amorphous zirconium yttrium oxynitride (Zr0.68Y0.32O0.566N0.849) | ML-r²SCAN+rVV10 (remark: a learned potential made the glass) | density (d): 5.4 g cm⁻³
amorphous hafnium silicon magnesium oxynitride (Hf0.58Si0.23Mg0.19O1.339N0.314) | ML-r²SCAN+rVV10 (remark: a learned potential made the glass) | density (d): 7.2 g cm⁻³
a-Ta0.5Ga0.38Ge0.07Al0.05Ox | ML-r²SCAN+rVV10 (remark: a learned potential made the glass) | density (d): 6.4 g cm⁻³
a-Pb0.66Te0.34Ox | ML-r²SCAN+rVV10 (remark: a learned potential made the glass) | density (d): 7.3 g cm⁻³
a-Zn0.56Si0.3Ga0.14Ox | ML-r²SCAN+rVV10 (remark: a learned potential made the glass) | density (d): 4.3 g cm⁻³
Fe–Co–P metallic glass (42 at.% Fe, 33 at.% Co and 25 at.% P) | ML-DFT-r2SCAN (remark: a learned potential made the glass) | density (d): 7.4 g cm⁻³
a-Sn–Ge–Se (9 at.% Sn, 29 at.% Ge and 62 at.% Se) | ML-r²SCAN+rVV10 (remark: a learned potential made the glass) | density (d): 4.6 g cm⁻³
amorphous hafnium phosphorus oxynitride (Hf0.57P0.43O0.972N0.828) | ML-r²SCAN+rVV10 (remark: a learned potential made the glass) | density (d): 6.9 g cm⁻³
a-Ge–Te–Se–S (20 at.% Ge, 39 at.% Te, 16 at.% Se and 25 at.% S) | ML-r²SCAN+rVV10 (remark: a learned potential made the glass) | density (d): 4.4 g cm⁻³
Fe–Ta–B–P metallic glass (74 at.% Fe, 5 at.% Ta, 15 at.% B and 6 at.% P) | ML-DFT-r2SCAN (remark: a learned potential made the glass) | density (d): 8.0 g cm⁻³
amorphous hafnium silicon oxynitride (Hf0.75Si0.25O1.217N0.522) | ML-r²SCAN+rVV10 (remark: a learned potential made the glass) | density (d): 8.2 g cm⁻³
amorphous Ge5As8Te87 | ML-r²SCAN+rVV10 (remark: a learned potential made the glass) | density (d): 5.6 g cm⁻³
amorphous Al75Si25 oxide | ML-r²SCAN+rVV10 (remark: a learned potential made the glass) | density (d): 2.9 g cm⁻³
Fe–Co–Ti–B metallic glass (74 at.% Fe, 10 at.% Co, 9 at.% Ti and 7 at.% B) | ML-DFT-r2SCAN (remark: a learned potential made the glass) | density (d): 7.4 g cm⁻³
amorphous Fe88Co7B5 | ML-DFT-r2SCAN (remark: a learned potential made the glass) | density (d): 7.6 g cm⁻³
amorphous Ba56Se44 oxide | ML-r²SCAN+rVV10 (remark: a learned potential made the glass) | density (d): 5.0 g cm⁻³
tin-phosphorus metallic glass (80 at.% Sn and 20 at.% P) | ML-r²SCAN+rVV10 (remark: a learned potential made the glass) | density (d): 5.7 g cm⁻³
amorphous silicon tantalum hafnium aluminum oxynitride (Si0.83Ta0.07Hf0.05Al0.05O0.984N0.684) | ML-r²SCAN+rVV10 (remark: a learned potential made the glass) | density (d): 3.5 g cm⁻³
a-HfGaOx (Hf:Ga = 84:16) | ML-r²SCAN+rVV10 (remark: a learned potential made the glass) | density (d): 8.9 g cm⁻³
a-Y0.45Ge0.31Zn0.24Ox | ML-r²SCAN+rVV10 (remark: a learned potential made the glass) | density (d): 5.1 g cm⁻³
amorphous Al96Ti4 oxide | ML-r²SCAN+rVV10 (remark: a learned potential made the glass) | density (d): 3.2 g cm⁻³
a-Si0.55Mg0.27P0.18Ox | ML-r²SCAN+rVV10 (remark: a learned potential made the glass) | density (d): 2.5 g cm⁻³
amorphous Sb34As18Ge19Se29 | ML-r²SCAN+rVV10 (remark: a learned potential made the glass) | density (d): 5.3 g cm⁻³
a-Al0.53Ge0.4Zr0.07Ox | ML-r²SCAN+rVV10 (remark: a learned potential made the glass) | density (d): 3.9 g cm⁻³
amorphous Ga78Ta22 | ML-DFT-r2SCAN (remark: a learned potential made the glass) | density (d): 9.0 g cm⁻³
a-Si0.39Al0.35B0.16Na0.1Ox | ML-r²SCAN+rVV10 (remark: a learned potential made the glass) | density (d): 2.4 g cm⁻³
Ni–Ti–Mo metallic glass (36 at.% Ni, 36 at.% Ti and 28 at.% Mo) | ML-DFT-r2SCAN (remark: a learned potential made the glass) | density (d): 7.6 g cm⁻³
a-Mg0.53Si0.47Ox | ML-r²SCAN+rVV10 (remark: a learned potential made the glass) | density (d): 2.8 g cm⁻³
amorphous silicon yttrium lanthanum oxynitride (Si0.53Y0.43La0.04O0.92N0.564) | ML-r²SCAN+rVV10 (remark: a learned potential made the glass) | density (d): 4.1 g cm⁻³
a-Ta0.73Te0.2Lu0.07Ox | ML-r²SCAN+rVV10 (remark: a learned potential made the glass) | density (d): 7.2 g cm⁻³
Ta–Zn metallic glass (72 at.% Ta and 28 at.% Zn) | ML-DFT-r2SCAN (remark: a learned potential made the glass) | density (d): 14.5 g cm⁻³
amorphous hafnium zirconium lanthanum oxynitride (Hf0.83Zr0.11La0.06O0.865N0.737) | ML-r²SCAN+rVV10 (remark: a learned potential made the glass) | density (d): 9.3 g cm⁻³